Machine-learning estimates, not calculations

the Fe2P-type Pd₂Si(0001)–Zr(0001) interface was studied in ML-r2SCAN+rVV10 (remark: this method has passed no lab check, and failed one on pairs that react), where its separation work equals 3.8 J/m2.
FeB(210) [Pnma] grown on SrMg(100) [Pm-3m] was studied in ML-r2SCAN+rVV10, where its ideal work of separation (W_sep) equals 2.27 J/m2.